ML estimates for possibly hypothetical materials:

formula  functional  interface energy [J/m²]
Ni/AlGaAs2(110) metal-semiconductor junction  ML-r2SCAN  0.79
HfNi2Si2/Si(110) metal-semiconductor junction  ML-r2SCAN  1.26